Surrogate-model predictions for known or invented materials:

ML-r2SCAN+rVV10 on a learned potential's paths predicts that interstitial Lu (Lu_i) diffusion in C18H12Lu2O14 (space group No. 2) (ion charge: 2, path: the easiest) has an E_mig of 1.87 eV.
ML-r2SCAN meta-GGA gives SrTh3 (space group No. 221) a bare plasma frequency ωpl of 4.07 eV.
ML-r2SCAN meta-GGA gives BaMg9Ag3 (space group No. 3) a bare plasma frequency ωpl of 3.90 eV.
ML-r2SCAN+rVV10 predicts that amorphous Al17.5Ba14Ti7.9La4.4O43.9N12.4 (remark: a learned potential made the glass) has a mass density of 4.48 g cm⁻³.
ML-HSE06 hybrid DFT gives barium sulfite (space group No. 6) a predicted band gap of 5.80 eV.
ML-r2SCAN meta-GGA gives diamond (001) with an YIn overlayer an interfacial energy per unit area (γ_int) of 3.08 J/m2.
ML-r2SCAN+rVV10 predicts that amorphous Si61Ta39 oxide (remark: a learned potential made the glass) has a mass density of 4.33 g cm⁻³.
ML-r2SCAN meta-GGA gives Gd3Au5O12 (space group C2/c) a hole mass of 4.0 m0.
ML-r2SCAN+D3 predicts that amorphous Te-Se-Si-As (29 at.% Se, 24 at.% Si and 3 at.% As, balance Te) (remark: a learned potential made the glass) has a ΔEf of -0.12 eV/atom.
ML-r2SCAN with HSE06 band edges gives aluminum phosphide (001) with a lanthanum dicarbide overlayer (remark: this method failed a lab check) an n-type Schottky barrier of 0.39 eV.
ML-r2SCAN meta-GGA gives LaYTiO5 (space group P4/mmm) a shear modulus of 59 GPa.
ML-r2SCAN+rVV10 gives YScS3 (space group No. 161) a predicted band gap of 2.42 eV.